Estimates for ideal, clean interfaces

estimated r²SCAN+rVV10 gives a film of FeNi(101) (P4/mmm) on iridium(100) (Fm3̄m) a work of separation of 5.5 J/m².

estimated r²SCAN+rVV10 predicts that a film of SiC₂N₄(100) (Pn3̄m) on Li₂AgSb(100) (F4̄3m) has a work of separation of 1.5 J/m².

estimated r²SCAN+rVV10 predicts that a film of magnesium diboride (101̄1) (P6/mmm) on ScPtSb(110) (F4̄3m) (remark: this method failed a lab check: work of separation) has a work of separation of 2 J/m².

estimated r²SCAN+rVV10 gives C2/m TaSb2(20-1) on I4/mcm CuAl2(101) a work of separation of 1.6 J/m².

estimated r²SCAN+rVV10 predicts that Pnma GdGaO3(100) on I-42d CuGaS2(110) has a work of separation of 1.3 J/m².

estimated r²SCAN+rVV10 predicts that C2/m TaSb2(001) on Fddd TiGe2(010) has a work of separation of 2.5 J/m².

estimated r²SCAN+rVV10 gives Fm-3m Ir2P(111) on P-6m2 MoP(10-10) a work of separation of 3.3 J/m².

estimated r²SCAN+rVV10 predicts that a film of tantalum diantimonide (201̄) (C2/m) on copper diselenide (010) (Pnnm) has a work of separation of 0.8 J/m².

estimated r²SCAN+rVV10 gives a film of MgPd(111) (Pm3̄m) on RbTmS₂(0001) (R3̄m) (remark: this method failed a lab check: work of separation) a work of separation of 0.5 J/m².

estimated r²SCAN+rVV10 predicts that Fddd TiGe2(111) on Pm-3m RuAl(110) has a work of separation of 3.2 J/m².

estimated r²SCAN+rVV10 gives P63/mmc PtSb(10-10) on Pnma SrNbO3(010) a work of separation of 1.4 J/m².

estimated r²SCAN+rVV10 gives a film of Nb₂AlC(0001) (P6₃/mmc) on Li₂CeN₂(0001) (P3̄m1) (remark: this method failed a lab check: work of separation) a work of separation of 1 J/m².

estimated r²SCAN+rVV10 predicts that a film of niobium(100) (Im3̄m) on silica(110) (I4̄2d) (remark: this method failed a lab check: work of separation) has a work of separation of 2.2 J/m².

estimated r²SCAN+rVV10 predicts that aluminum(111)/β-YF3-type yttrium fluoride (001) (remark: this method failed a lab check: a work of adhesion's change between two substrates) has a work of separation of 0.6 J/m².

estimated r²SCAN+rVV10 gives a film of Ti₆O(0001) (P3̄1c) on Mg₄Ta₂O₉(0001) (P3̄c1) (remark: this method failed a lab check: work of separation) a work of separation of 2.4 J/m².

estimated r²SCAN+rVV10 predicts that a film of lithium telluride (111) (Fm3̄m) on germanium(100) (Fd3̄m) has a work of separation of 0.5 J/m².